Compound; Symmetry; Case; Functional; Remark; Result
CaMg2N2(0001) [P-3m1]/Ba3V2O8(0001) [R-3m] interface; -; -; ML-r2SCAN+rVV10; this method failed a lab check; work of separation 0.62 J/m²
Y2Bi3Te; P-31m; -; ML-r2SCAN+rVV10; -; formation energy -0.86 eV per atom
Y8Fe3B6W3; P-4; -; ML-DFT-r2SCAN; -; phonon-limited resistivity at 300 K 156 μΩ cm
Al0.25Ga0.75As0.0625Sb0.9375/InAs0.1875P0.625Sb0.1875 heterojunction, strained to In0.625Al0.375As (001); -; -; ML-HSE06 + spin-orbit coupling; this method failed a lab check; hole barrier from the first layer into the second 0.55 eV
Cd2PdO4; Imma; -; ML-DFT-r2SCAN; without LO-TO splitting; highest zone-center phonon 608 cm⁻¹
InAuI3 (103) surface; I4/mmm; from the bulk band edges; ML-r2SCAN+rVV10; -; ionization energy 5.90 eV
PbHgNpCl6; P-31c; -; ML-DFT-HSE06; -; predicted band gap 1.90 eV
a-Mg48As29Ge13Sb10; -; -; ML-r2SCAN with HSE06's shift; "a learned potential made the glass; this method failed a lab check"; predicted Tauc gap 1.48 eV
amorphous Ge26Ta41As33; -; -; ML-r2SCAN+rVV10; a learned potential made the glass; Young's modulus 101 GPa
CuAu(101) on TiSi-ended Ti5Si3(0001) (Mn5Si3 structure); -; -; ML-r2SCAN+rVV10; this method failed a lab check; work of separation 2.92 J/m²
GaAl2As3; Cc; Al on Ga's site, in the growth that favours it most; ML-r2SCAN with HSE06 band edges; further charges may be stable; formation energy with Fermi level in mid gap -0.01 eV
TlPt3Po6; P63mc; -; ML-DFT-PBEsol; -; predicted band gap 0.00 eV
GaP/InxAl1−xP (x = 0.8125) heterojunction, strained to GaAs (110); -; -; ML-HSE06 + spin-orbit coupling; this method failed a lab check; hole barrier from the first layer into the second 0.06 eV
BaWO4(001) [I41/a]/LaOS(201) [Cmce] interface; -; -; ML-r2SCAN+rVV10; this method failed a lab check; work of separation 0.79 J/m²
ZnAl2SnSb4 (103) surface; I-42m; -; ML-r2SCAN+rVV10; -; surface energy 0.77 J/m²
amorphous Lu0.9Hf0.1O1.55 in contact with WSe2 monolayer; -; -; ML-r2SCAN with hybrid band edges; "a learned potential made the glass; this method failed a lab check"; electron barrier 2.37 eV
Sr3Sn5S12; Ia-3d; neutral vacancy on the strontium sublattice, in the strontium-rich limit; ML-r2SCAN+rVV10; -; formation energy 5.54 eV
a-S57As24P19; -; -; ML-r2SCAN+rVV10; a learned potential made the glass; Young's modulus 14.6 GPa
a-Si0.82B0.18O0.82N0.73; -; -; ML-DFT-r2SCAN; a learned potential made the glass; static dielectric constant 5.55
Ca3Zn3Te2O12 garnet; -; carbon dopant on an oxygen site; ML-DD-RSH-CAM; further charges may be stable; transition level above valence band (+1/0) 4.43 eV
CaCuSeF; P4/nmm; neutral F vacancy, F-rich; ML-DFT-r2SCAN; -; formation energy 6.75 eV
CaS(100) [Fm-3m] with a LaPb3(110) [Pm-3m] overlayer; -; -; ML-r2SCAN+rVV10 with HSE06 band edges; this method failed a lab check; electron barrier 0.61 eV
Ti3AsW4C6; P4/mbm; -; ML-DFT-r2SCAN; -; bulk modulus 293 GPa
AlVO4 (aluminum vanadate); C2/m; -; ML-r2SCAN+U; without LO-TO splitting; highest zone-center phonon 986 cm⁻¹
Mo(100)/PbI2 monolayer contact; -; -; ML-r2SCAN+rVV10; -; unrelaxed work of separation 2.60 J/m²
HfIn9Te6Se; P-6m2; -; ML-DFT-HSE06; -; predicted band gap 0.00 eV
Os3Lu on top of amorphous ZrO2; -; -; ML-DFT-r2SCAN; a learned potential made the glass; unrelaxed work of separation 3.56 J/m²
a-SiO2-Ta2O5-ZrO2 (18 mol% ZrO2 and 12.4 mol% Ta2O5, balance SiO2); -; -; ML-r2SCAN with HSE06's shift; "a learned potential made the glass; this method failed a lab check"; predicted Tauc gap 5.36 eV
Er6MgGe6Pb2O26; P-1; -; ML-DFT-HSE06; -; electronic permittivity 3.74
TlPO3 (thallium metaphosphate); P-421c; -; ML-DFT-r2SCAN; -; hole mass 2.00 m_e
Al0.84Si0.16OxNy glass (N/(N+O) = 0.25); -; -; ML-r2SCAN+rVV10; a learned potential made the glass; Young's modulus 173 GPa
Ti3MnFeNiSe7; P-4m2; -; ML-r2SCAN+rVV10; -; formation energy -0.99 eV per atom